Predictions of a model fitted to DFT for possibly hypothetical materials (not calculations):

Q: What does ML-r2SCAN with hybrid band edges give for a GaP channel with an a-Zr0.9Al0.1O1.95 dielectric (remark: a learned potential made the glass; this method failed a lab check)?
A: The conduction band offset (Zr0.9Al0.1O1.95 minus GaP) is 1.0 eV.

Task: estimate the ML-r2SCAN result for Mg6Zn5Sn (Immm).
Answer: direction-averaged coefficient of linear thermal expansion (CLTE) at 300 K 23 ×10⁻⁶ K⁻¹

Task: estimate the ML-r2SCAN+U result for NaBa7Fe2Ti3Nb3O24 (R3m).
Answer: ΔH_f -3.1 eV per atom

Task: estimate the ML-r2SCAN result for the (10-11) surface of Sc2MnPd3 (R-3m).
Answer: specific surface energy 1.6 J/m2

Task: estimate the ML-r2SCAN result for Sb at infinite dilution in face-centered cubic Au.
Answer: solution energy relative to the elemental solute 0.6 eV

Task: estimate the ML-HSE06 result for NbFeGeP4O16 (P21/m).
Answer: high-frequency dielectric constant 3.0

Q: What does ML-r2SCAN give for ZnSn2O5 (Cmcm)?
A: The static dielectric constant ε_0 is 12.

Task: estimate the ML-r2SCAN+rVV10 with HSE06 band edges result for hexagonal Nb3Se4 (10-10) deposited on hexagonal PrBr3 (10-10) (remark: this method failed a lab check; 4f levels left out).
Answer: n-SBH 0.9 eV